# A fitted model's guesses for real and hypothetical materials

[ML-r2SCAN meta-GGA] tantalum boron silicon calcium oxynitride glass (Ta0.41B0.26Si0.21Ca0.12O1.212N0.495) (remark: a learned potential made the glass): low-frequency dielectric constant = 12.3
[ML-r2SCAN meta-GGA] amorphous Sn51Ga27Ge22 oxide (remark: a learned potential made the glass): low-frequency dielectric constant = 12.6
[ML-r2SCAN meta-GGA] amorphous Si76La13Cu11 oxynitride with 11% N (remark: a learned potential made the glass): low-frequency dielectric constant = 7.34
[ML-r2SCAN meta-GGA] amorphous Zn38Sb31Sn20Ga11 oxide (remark: a learned potential made the glass): low-frequency dielectric constant = 14.2
[ML-r2SCAN meta-GGA] amorphous Ge38Sn17Se45 (remark: a learned potential made the glass): low-frequency dielectric constant = 28.9
[ML-r2SCAN meta-GGA] Zn0.72In0.16Ge0.06Si0.06Ox glass (remark: a learned potential made the glass): low-frequency dielectric constant = 12.4
[ML-r2SCAN meta-GGA] Al0.42Y0.26Hf0.2Sr0.12Ox glass (remark: a learned potential made the glass): low-frequency dielectric constant = 13.7
[ML-r2SCAN meta-GGA] Nb0.52Zr0.35Sr0.13Ox glass (remark: a learned potential made the glass): low-frequency dielectric constant = 21.4